Surrogate-model predictions

{"formula": "anatase (TiO2)", "case": "Te substituting for O paired with In substituting for Ti", "xc": "ML-predicted HSE", "remark": "shallow levels aren't counted", "(5+/3+) transition level above the valence band [eV]": 1.54}
{"formula": "α-Al2O3", "sg": "R-3c, rhombohedral", "case": "Na interstitial paired with Hf substituting for Al", "xc": "estimated HSE", "remark": "shallow levels aren't counted", "(+/0) donor level above the valence band [eV]": 6.21}
{"formula": "wurtzite BeO", "sg": "P63mc", "case": "B on Be's site next to Sr on Be's site", "xc": "ML-estimated HSE", "remark": "shallow levels aren't counted", "(2+/+) double donor level above the valence band [eV]": 0.39}
{"formula": "baddeleyite-type HfO2", "case": "native Hf interstitial paired with a H interstitial", "xc": "ML-HSE", "remark": "shallow levels aren't counted", "(2+/+) double donor level above the valence band [eV]": 4.16}
{"formula": "magnesium oxide (MgO)", "sg": "Fm-3m, cubic", "case": "Zn substituting for Mg paired with Ga substituting for Mg", "xc": "ML-HSE", "remark": "shallow levels aren't counted", "(+/-) transition level above the valence band [eV]": 5.63}
{"formula": "β-Si3N4", "case": "H interstitial paired with Sr substituting for Si", "xc": "surrogate HSE", "remark": "shallow levels aren't counted", "(-/3-) transition level above the valence band [eV]": 4.94}
{"formula": "α-quartz SiO2", "sg": "P3_221, trigonal", "case": "Cu interstitial paired with Y substituting for Si", "xc": "estimated HSE", "remark": "shallow levels aren't counted", "(0/2-) transition level above the valence band [eV]": 6.7}
{"formula": "monoclinic Ga2O3", "case": "Y substituting for Ga paired with C substituting for O", "xc": "estimated HSE", "remark": "shallow levels aren't counted", "(4+/3+) transition level above the valence band [eV]": 2}